Surrogate-model predictions

{"compound": "Pnma Ni2Si(001) on P6/mmm VB2(10-12)", "method": "estimated r2SCAN+rVV10", "work of separation [J/m²]": 4.41}